ML-r²SCAN predicts that the (210) surface of NdRu4B4 (space group I41/acd) has an electron work function of 4.21 eV.
an ML model of a dielectric-dependent hybrid+SOC gives the interface of SrTi0.5Zr0.5O3 with LaScO3, (001) orientation, at the in-plane lattice constant of BiInO3 (remark: this method failed a lab check) a VBO (SrZr0.5Ti0.5O3 relative to LaScO3) of -0.05 eV.
ML-r2SCAN+rVV10 predicts that Ru(0001) on MgO(110) (rock salt structure) (remark: this method failed a lab check) has a work of separation (WoS) of 2.16 J/m².
ML-r²SCAN predicts that a-HfO2 with a WN metal gate (remark: a learned potential made the glass; this method failed a lab check) has an effective work function (EWF) of 4.08 eV.
ML-r²SCAN predicts that Al4SiC2 (space group P63/mmc) has a ρ(300 K) of 31.5 μΩ·cm.
ML-r²SCAN predicts that Fe3InSn2 (space group P-6m2) has a ħω_p of 3.46 eV.
ML-r2SCAN+rVV10 predicts that the (10-1) surface plane of NaCaMg2Te4 (space group P1) (from the bulk band edges) has an ionisation energy of 5.15 eV.
ML-r2SCAN+U and PBEsol+U gives CuCo2Fe3(PO4)6 (space group R3) a static dielectric constant ε0 of 15.7.
ML-r²SCAN gives Ba8Mg7CdAs16 (space group Imm2) a ħω_p of 1.23 eV.
ML-RPBE gives the (130) surface plane of Lu3Fe2Si3 (space group Cmcm) a RPBE-calculated nitrogen adsorption energy ΔE_N* of -1.45 eV.
ML-r²SCAN predicts that Mn6Si2N (space group I4/mmm) has an enthalpy of formation of -0.36 eV/atom.
ML-HSE predicts that a Ge substitutional on As in As2SeS2 (space group P2_1/c) (remark: further charges may be stable) has a (+/0) donor level above the valence band of 0.40 eV.